According to ML-HSE06 hybrid DFT, Al₂YLuO₄ (space group R-3m) has an estimated band gap of 0.1 eV.
According to ML-r2SCAN meta-GGA, the (001) surface of TiBi2 (space group Pmmn) has a surface energy of 0.4 J/m².
According to ML-DD-RSH-CAM with spin-orbit coupling, AlGaInSb₃ (space group Imm2) has an estimated band gap of 0.8 eV.
According to ML-r2SCAN meta-GGA, the (101) face of CoInGe (space group Pnma) has an adsorption energy of OOH by r2SCAN of 3.2 eV.
According to an ML model of a dielectric-dependent hybrid with spin–orbit coupling, the CaTiO₃–NaTaₓSb₁₋ₓO₃ (x = 0.5) heterointerface, strained to Ca₀.₅Pb₀.₅Zr₀.₅Ge₀.₅O₃ (001) (remark: this method failed a lab check) has a hole barrier from the first layer into the second of 0.7 eV.
According to ML-r2SCAN meta-GGA, PtRhRuMo (space group Pmmm) has a plasma frequency of 5.9 eV.
According to ML-r²SCAN+rVV10, glassy Si–Ca–O–N (39.8 at.% Si, 2.5 at.% Ca, 8.6 at.% O and 49 at.% N) (remark: a learned potential made the glass) has a density of 3.0 g/cm³.
At the ML-r2SCAN meta-GGA level, Ca in dilute solid solution in Sr (space group P6₃/mmc) shows a heat of solution from its element of 0.3 eV.
At the ML-r²SCAN with hybrid band edges level, amorphous Nb0.6P0.4O2.5 on GaN (remark: a learned potential made the glass; this method failed a lab check) shows an electron barrier of 1.2 eV.
According to ML-r²SCAN+rVV10 with HSE06 band edges, Fm-3m Al(111) on R-3 CaSnF6(01-12) (remark: this method failed a lab check) has an electron barrier of 0.6 eV.
According to an ML model of a dielectric-dependent hybrid with spin–orbit coupling, the SrₓCa₁₋ₓTiO₃ (x = 0.5)–AgTaₓNb₁₋ₓO₃ (x = 0.25) heterointerface, strained to K₀.₅Na₀.₅NbO₃ (001) (remark: this method failed a lab check) has an electron barrier from the first layer into the second of -0.6 eV.
According to ML-r2SCAN meta-GGA, IrRhLaGe₂ (space group P-6m2) has a formation energy of -0.9 eV per atom.
According to an ML model of the study of adsorption in HSE06 (starting from r²SCAN's structures), the (010) surface of MgZr2Ca3 (space group Pnma) has an adsorption energy of F by HSE06 of -2.9 eV.
According to ML-r2SCAN meta-GGA, Bi₇YGe₈Te₂₀ (space group P-1) has a hole mass of 0.4 m_e.
At the ML-r²SCAN+U level, Tl2NiMnO6 (space group P21/c) (remark: without LO-TO splitting) shows a highest zone-center phonon frequency of 614 cm⁻¹.
According to ML-r2SCAN meta-GGA, NiCoCa₄Ge₆ (space group Fmmm) has a mean linear thermal expansion at 300 K of 14 ppm/K.